Neural-network predictions for real and hypothetical materials (not simulated directly):

crystal; symmetry; theory; result
AgBaIn4Pd2; R-3m, #166; ML-r²SCAN; plasma frequency 4.97 eV
AuCo6Zn6; Immm, #71; ML-r²SCAN; plasma frequency 4.76 eV
ThNi2Sn2; P4/nmm; ML-r²SCAN; plasma frequency 4.03 eV
Ir2AuGe; Pmmn; ML-r²SCAN; plasma frequency 5.14 eV
Bi3Ga; R-3m, #166; ML-r2SCAN+rVV10; plasma frequency 6.40 eV
Sn3Ti3V2; P-3m1, #164; ML-r²SCAN; plasma frequency 1.68 eV
Ni2Pt3Ti4; C2/m, #12; ML-r²SCAN; plasma frequency 2.70 eV
BiCuIn2Pd7; P4/mmm, #123; ML-r²SCAN; plasma frequency 4.39 eV
RhRuSiSr; R-3m, #166; ML-r²SCAN; plasma frequency 3.97 eV
Ag24Al21Au2Ca8; Cm, #8; ML-r²SCAN; plasma frequency 3.78 eV
Ca3CuNi; Pmmn, #59; ML-r²SCAN; plasma frequency 3.45 eV
Y2VIrRu4; I-42m; ML-r²SCAN; plasma frequency 3.34 eV
Co2ZnGe2; P-3m1; ML-r²SCAN; plasma frequency 4.08 eV
MnSn3Ti4; P4/nmm, #129; ML-r²SCAN; plasma frequency 2.63 eV
Ba5La3Y3Sn4Pd3; Fmmm; ML-r²SCAN; plasma frequency 1.50 eV
BaIn4O8Sc; P63/mmc, #194; ML-r²SCAN; plasma frequency 2.39 eV
Ag4Au5; I4/mmm, #139; ML-r²SCAN; plasma frequency 7.84 eV
RhVZr2; Immm, #71; ML-r²SCAN; plasma frequency 3.67 eV
Ca5CdNi2; I4/mcm, #140; an ML model of the bands' velocities (r2SCAN, with PBEsol's spin-orbit correction); plasma energy in r2SCAN 2.53 eV
Al6LaSr2; P6/mmm, #191; ML-r²SCAN; plasma frequency 3.40 eV
Mn3Ni2Sr; Cmcm, #63; ML-r2SCAN, from the Fermi surface; mean plasma frequency 2.13 eV
Sr2GeInO6; P21/c; ML-r²SCAN; plasma frequency 1.25 eV
La2Ni6Rh3Ru12; Cmcm, #63; ML-r²SCAN; plasma frequency 2.94 eV
C3Ta3W4; P4/nmm, #129; ML-r²SCAN; plasma frequency 4.56 eV
GePdSn; P21/m, #11; ML-r²SCAN; plasma frequency 5.62 eV
Nb2Sn2Ta; P4/mbm, #127; ML-r²SCAN; plasma frequency 3.01 eV
Se9Sn5; R-3m, #166; ML-r2SCAN+rVV10; plasma frequency 2.08 eV
AcO3Ru; Pm-3m, #221; ML-r²SCAN; plasma frequency 3.15 eV
ordered BaMg2.5Zn1.5; Ibam, #72; ML-r²SCAN; plasma frequency 3.29 eV
IrRuS4; Cmmm, #65; ML-r²SCAN; plasma frequency 2.48 eV
Ga2Te6Ti; P-1, #2; ML-r2SCAN+rVV10; plasma frequency 1.25 eV
FGeY; Cmcm, #63; ML-r²SCAN; plasma frequency 3.20 eV